compound & symmetry & method & result \\
\hline
orthorhombic KSi$_2$N$_3$ & Cmc2$_1$, No. 36 & ML-r2SCAN & bulk modulus 177 GPa \\
P31c Si3N4(10-10) on P21 Si2O5(10-1), fit 2 & - & ML-r²SCAN+rVV10 with HSE06 band edges & E$_v$(Si$_3$N$_4$) - E$_v$(Si$_2$O$_5$) 1.72 eV \\